InP/In0.4375Al0.5625As on GaAs(001) by ML-HSE06+SOC → predicted Eg(InP) 1.42 eV
Ba12Pd6Bi in P-62m by ML-r2SCAN → root mean square (RMS) electron velocity on the Fermi surface 2.30 ×10⁵ m/s
CsLiCeBr6 in P-31c by ML-r2SCAN+rVV10 shifted to the HSE06 gap → optical absorption edge at 10 μm⁻¹ (direct transitions only) 2.93 eV
SrPtSb2 in Fmm2 by ML-r2SCAN → imaginary dielectric function ε2 (interband only) at 5 eV 7.21